Machine-learning estimates, not calculations

Substitutional Se on the O site paired with substitutional Mo on the Zr site (Se_O–Mo_Zr) in monoclinic ZrO₂ was studied in ML-predicted HSE06 (remark: shallow levels aren't counted), where its (2+/+) level relative to the valence band maximum equals 2.75 eV.
Within ML-predicted HSE06, Ni at an interstitial site paired with substitutional Ge (Niᵢ–Ge_C) in diamond (C) (remark: shallow levels aren't counted) is found to have a (0/-) level relative to the valence band maximum of 4.25 eV.
Within ML-predicted HSE06, substitutional Re on the Al site paired with substitutional Mg on the Al site (Re_Al–Mg_Al) in wurtzite AlN (P6₃mc, no. 186) (remark: shallow levels aren't counted) is found to have a (-/2-) level relative to the valence band maximum of 5.12 eV.
Within estimated HSE06, substitutional Ti on the Si site paired with substitutional Pd on the Si site (Ti_Si–Pd_Si) in 4H-SiC (remark: shallow levels aren't counted) is found to have a (0/-) level relative to the valence band maximum of 1.14 eV.
Be at an interstitial site paired with substitutional Ge on the Si site (Beᵢ–Ge_Si) in low quartz (SiO₂) was studied in surrogate HSE06 (remark: shallow levels aren't counted), where its (+/0) level relative to the valence band maximum equals 4.68 eV.
Interstitial Cr next to interstitial O in alpha-Al2O3 (R-3c) was studied in ML-HSE06 (remark: shallow levels aren't counted), where its (2+/+) level relative to the valence band maximum equals 2.86 eV.
Substitutional Nb on the Si site paired with substitutional C on the N site (Nb_Si–C_N) in Si₂N₂O (Cmc2₁, no. 36) was studied in ML-predicted HSE06 (remark: shallow levels aren't counted), where its (-/2-) level relative to the valence band maximum equals 5.36 eV.
Within ML-HSE06, Cu at an interstitial site paired with substitutional Re on the Hf site (Cuᵢ–Re_Hf) in monoclinic HfO₂ (P2₁/c, no. 14) (remark: shallow levels aren't counted) is found to have a (0/-) level relative to the valence band maximum of 4.73 eV.
Within ML-estimated HSE06, F at an interstitial site paired with substitutional Mg on the In site (Fᵢ–Mg_In) in InGaZnO₄ (P2/m, no. 10) (ordered alloy) (remark: shallow levels aren't counted) is found to have a (-/2-) level relative to the valence band maximum of 1.57 eV.
Within ML-HSE06, Cr at an interstitial site paired with substitutional As (Crᵢ–As_Si) in diamond cubic Si (remark: shallow levels aren't counted) is found to have a (+/0) level relative to the valence band maximum of 1.1 eV.
Substitutional O on the P site paired with substitutional Nb on the In site (O_P–Nb_In) in zinc-blende InP (F4̄3m, no. 216) was studied in ML-estimated HSE06 (remark: shallow levels aren't counted), where its (3+/2+) level relative to the valence band maximum equals 0.17 eV.
Within ML-estimated HSE06, Cl at an interstitial site paired with substitutional N on the O site (Clᵢ–N_O) in rutile TiO₂ (remark: shallow levels aren't counted) is found to have a (6+/5+) level relative to the valence band maximum of 1.49 eV.